Approximate values: calculated results with some random noise added.

Property: binding energy (positive if they attract) (between neutral defects); system: a Si-for-B substitution paired with a C-for-B substitution in zinc-blende BN; approximate HSE06 hybrid DFT value: 2.3 eV.
The approximate r2SCAN+rVV10 with HSE06 band edges number for the valence offset (film less substrate) of the ZrS₂(0001)/ZnSiO₃(110) interface is about 2.31 eV.
The upper bound on the migration barrier (in all three dimensions) that approximate r2SCAN meta-GGA assigns to Au migration by the interstitial mechanism in La2O3 (P-3m1, hexagonal, charge +1) is about 1.40 eV.
As for interstitial Cu at the GaAs/Ge(110) interface (1.46 × 10¹⁴ atoms per square centimeter) (remark: another sort of site lies lower), the segregation energy (from the interior of Ge) with approximate HSE06 hybrid DFT comes out at 0.00 eV.
Within the approximate r2SCAN meta-GGA approximation, the binding energy (positive if they attract) (C_O(+6) + Ca_Hf(-2) → C_O–Ca_Hf(+4)) for a Ca-for-Hf substitution paired with a C-for-O substitution in monoclinic HfO₂ (remark: the host may rearrange around C_O–Ca_Hf(+4); the host may rearrange around C_O(+6); C_O(+6) may not be converged) takes the value about 2.98 eV.
According to approximate HSE06 hybrid DFT, the binding energy (positive if they attract) (between neutral defects) for a Li-for-Ga substitution paired with a B-for-Ga substitution in α-GaN equals 0.3 eV.
For a system consisting of F on O's site next to Mg on Ti's site in anatase TiO2 (I41/amd), the approximate HSE06 hybrid DFT binding energy (positive if they attract) (between neutral defects) is about 3.12 eV.
Entry for H in an interstitial position paired with a B-for-Mg substitution in B1 MgO (remark: at or just beyond a band edge in HSE06): approximate r2SCAN meta-GGA transition level above valence band (0/-2) = about 5.9 eV.
